Within ML-r2SCAN+U, Mn7Cu5O16 (space group No. 12) is found to have a free-carrier plasma frequency of 1.08 eV.
ScTi4C5 (space group I4/m) was studied in ML-DFT (r2SCAN), where its free-carrier plasma frequency equals 4.60 eV.
Within ML-DFT (r2SCAN), Au3GaScCa3 (space group No. 10) is found to have a free-carrier plasma frequency of 3.32 eV.
Within ML-DFT (r2SCAN), Sc6GeP2Se3 (space group No. 12) is found to have a free-carrier plasma frequency of 3.83 eV.
TiRh2Ga4 (space group I4/mmm) was studied in ML-DFT (r2SCAN), where its free-carrier plasma frequency equals 3.87 eV.
ZrTeS (space group No. 156) was studied in ML-r2SCAN+rVV10, where its free-carrier plasma frequency equals 0.50 eV.
Hf3Ta14Fe12Cu3B4 (space group I4/mmm) was studied in ML-DFT (r2SCAN), where its free-carrier plasma frequency equals 2.00 eV.
Within ML-DFT (r2SCAN), Sn2AgNiLa (space group No. 143) is found to have a free-carrier plasma frequency of 3.64 eV.